Machine-learning estimates, not calculations

Compound, Theory, Remark, Work of separation [J/m²]
Pd3Sn(100) on top of PaAs(100), estimated r2SCAN+rVV10, -, 3.44
Zr5Al3C(0001) on top of Ta2GaC(0001), estimated r2SCAN+rVV10, -, 4.54
NbPd3(001) on top of Cu3Au(111), estimated r2SCAN+rVV10, -, 3.68
TiSe(10-10) on top of HoTe(100), estimated r2SCAN+rVV10, -, 0.77
LaRh2(110) on top of ScS(100), estimated r2SCAN+rVV10, -, 2.35
Fm-3m YP(100) on Cmcm ZrSi(010), estimated r2SCAN+rVV10, -, 1.2
Ti4O5(100) on top of ZrSi(111), estimated r2SCAN+rVV10, -, 2.24
Hf2Si(211) on top of MgBe2N2(0001), estimated r2SCAN+rVV10, this method failed a lab check: work of separation, 1.45
Sr(111) on top of ReO3(110), estimated r2SCAN+rVV10, "this method has passed no lab check, and failed one on pairs that react", 2.59
Ta2AlC(0001) on top of rhombohedral Al2O3(0001), estimated r2SCAN+rVV10, this method failed a lab check: work of separation, 1.49
Au(111) on top of N-ended MoN(11−20), estimated r2SCAN+rVV10, "this method has passed no lab check, and failed one on pairs that react", 0.79
HfW2(110) on top of CaF2(110), estimated r2SCAN+rVV10, this method failed a lab check: work of separation, 1.16